README: all listed values are machine-learned estimates of what the stated method would give and should not be cited as calculations or measurements. Some random noise has been added.

Note that the ML-predicted r2SCAN interfacial work of separation (both surfaces relaxed, impurity retained by the one that binds it more strongly) for a film of TiN(001) on zinc blende-type SiC(110) with H at a coverage of 0.38 ML at the interface (remark: not checked against measurements) is 0.30 J/m².
The ML-predicted r2SCAN+rVV10 number for the work of separation (relaxed separated slabs minus the joined interface, per unit area, with the impurity on its preferred side) of Rh(111) bonded to Hf-ended SrHfO3(101) (orthorhombic perovskite structure) with 4.5e14 H atoms per square centimetre in between (remark: this method failed a lab check: a work of adhesion's change between two substrates) is about 1.48 J/m².
Using ML-predicted r2SCAN+rVV10, we find that the work of adhesion (energy per area to part the interface into relaxed surfaces, leaving the impurity where the energy is lower) for the CuZn(110)/C40-type TaSi2(11-21) stack with N at a dose of 5.2e14 cm^-2 between the layers (remark: this method has passed no lab check, and failed one on pairs that react) is 1.40 J/m².
Next is the Cu(001)/TiSi-ended Ti5Si3(10-11) (Mn5Si3 structure) stack with C at 13.9 atoms per nm² between the layers (remark: this method has passed no lab check, and failed one on pairs that react), where ML-predicted r2SCAN+rVV10 puts the relaxed interfacial work of separation at 2.21 J/m2.
The ML-predicted r2SCAN+rVV10 prediction for the work of separation of an interface holding 4.1 S atoms per square nanometre between Cd(0001) and B-ended Mo2B(001) (CuAl2 structure) (remark: this method has passed no lab check, and failed one on pairs that react) is about 0.72 J/m².
For a single Pt interstitial at the PdGe (MnP type)/Ge(111) interface (remark: an idealized interface), the best-site segregation energy (interface minus semiconductor interior) at the ML-predicted r2SCAN level of theory is about -1.9 eV.
Q: What is the ML-predicted r2SCAN interfacial dopant segregation energy for one Ru atom in an interstitial position at the junction of Gd (hcp) and Si(001) (remark: an idealized interface)? A: -2.8 eV.
When the Bi(0001)/ZrSiO4(101) (zircon structure) stack with Al impurities at 9.5e14 cm⁻² between the layers (remark: this method failed a lab check: a work of adhesion's change between two substrates) is treated with ML-predicted r2SCAN+rVV10, the work of separation (relaxed, with the impurity staying on whichever surface gives the lower energy) is about 0.9 J/m2.
Our ML-predicted HSE06 estimate of the trap binding energy (last interstitial only, all species neutral, positive if trapped) for one Al atom in an interstitial position held at a monovacancy with one Sb substituted in its first shell in Si (Fd-3m) is 5.7 eV.
Result for Ge containing an interstitial vanadium atom attached to a monovacancy with two In substituted in its first shell (remark: all defects neutral), ML-predicted HSE06 level, binding energy of the added interstitial: about 2.36 eV.
For a system consisting of one W atom in an interstitial position added to the C3V complex in germanium, the ML-predicted HSE06 trap binding energy (last interstitial only, all species neutral, positive if trapped) is about 4.9 eV.
Applied to the dopant-decorated vacancy Si3V in germanium after capturing the C interstitial (remark: all defects neutral), ML-predicted HSE06 gives the interstitial-to-cluster binding energy as 5.3 eV.
